Values estimated by a neural network for possibly hypothetical materials (not first-principles results)

We ran ML-r2SCAN+rVV10 on Ag (110)/single-layer h-BN and found that its unrelaxed work of separation W_sep is 0.39 J m-2.

When monolayer GeS on NiSi2(111) is calculated with ML-r2SCAN+rVV10, the unrelaxed work of separation W_sep is 1.08 J m-2.

We ran ML-r2SCAN+rVV10 on monolayer Bi2Te3 on Ta2Se and found that its unrelaxed work of separation W_sep is 0.30 J m-2.

When monolayer ZrSe3 on TiTe2 is calculated with ML-r2SCAN+rVV10, the unrelaxed work of separation W_sep is 0.28 J m-2.

We ran ML-r2SCAN+rVV10 on As (01-12)/single-layer α-In2Se3 (tetrahedral In down) and found that its unrelaxed work of separation W_sep is 0.28 J m-2.

We ran ML-r2SCAN+rVV10 on Zn (0001)/single-layer ZrSe2 and found that its unrelaxed work of separation W_sep is 0.56 J m-2.

When Bi (0001)/single-layer h-BN is calculated with ML-r2SCAN+rVV10, the unrelaxed work of separation W_sep is 0.23 J m-2.

When Zn (10-10)/single-layer SnO is calculated with ML-r2SCAN+rVV10, the unrelaxed work of separation W_sep is 0.36 J m-2.

We ran ML-r2SCAN+rVV10 on monolayer antimonene on W(100) and found that its unrelaxed work of separation W_sep is 4.59 J m-2.

When TiSe2/single-layer phosphorene is calculated with ML-r2SCAN+rVV10, the unrelaxed work of separation W_sep is 0.29 J m-2.

When Tl (10-10)/single-layer SnS is calculated with ML-r2SCAN+rVV10, the unrelaxed work of separation W_sep is 0.45 J m-2.

We ran ML-r2SCAN+rVV10 on TaC (100)/single-layer antimonene and found that its unrelaxed work of separation W_sep is 0.86 J m-2.